Within ML-r2SCAN with HSE06 band edges, a La3Sn7/β-Ga2O3 (100) stack (remark: this method failed a lab check) is found to have a Schottky barrier Φn of 0.2 eV. Within ML-r2SCAN+rVV10 with HSE06 band edges, the bcc Cs (110)/cubic ScPtSb (100) interface (remark: this method failed a lab check) is found to have a Schottky barrier Φn of 0.7 eV. Within ML-HSE06 + SOC, GaAsSb (75% Sb)/MgSeTe (56.25% Te), strained to In0.625Ga0.375Sb (001) (remark: this method failed a lab check) is found to have a valence band step from MgSe0.4375Te0.5625 to GaAs0.25Sb0.75 of 1.6 eV. Within ML-r2SCAN+rVV10, K3Sr2PaTe6 (C2/m) is found to have a bulk modulus B of 26 GPa. RbMgSiTe3 (P21/c) was studied in ML-r2SCAN+rVV10, where its formation enthalpy equals -0.8 eV per atom. Within ML-r2SCAN+rVV10, Zn2BeBr6 (C2/c) is found to have an estimated Eg of 4.1 eV. a SrFe2Pt(10-14) slab (R-3m) was studied in ML-r²SCAN, where its work function equals 3.1 eV. Within ML-r²SCAN, amorphous Hf55Mo10B35 (remark: a learned potential made the glass; the modulus is about 15% above a fully relaxed glass's) is found to have an elastic modulus (E) of 162 GPa. BaBe2S3 (Cmcm) was studied in ML-r2SCANh (remark: without LO-TO splitting), where its highest phonon wavenumber at q = 0 (without LO–TO splitting) equals 664 1/cm. Within ML-r²SCAN, La3B2N5 (P2_1/c) is found to have an electron effective mass m* of 1.1 m₀. Within ML-r²SCAN, ammonium fluorosilicate (I4/m) is found to have a static relative permittivity of 5.2. Within ML-r2SCAN with hybrid band edges, amorphous Ga2Mg2O5 on Si (remark: a learned potential made the glass; this method failed a lab check) is found to have a conduction band step from Si to Ga2Mg2O5 of 0.2 eV. Y4Ir3In (Fmm2) was studied in ML-r²SCAN, where its Drude plasma energy ħΩ_p equals 2.7 eV. C8H12MgN8O4 (P2_1/c) was studied in ML-r2SCAN+rVV10, where its bulk modulus B equals 21 GPa. Na2Ra2O3 (P21/c) was studied in ML-r²SCAN, where its bulk modulus B equals 53 GPa. K3NbS4 (Pnma) was studied in ML-HSE06, where its estimated Eg equals 3.4 eV.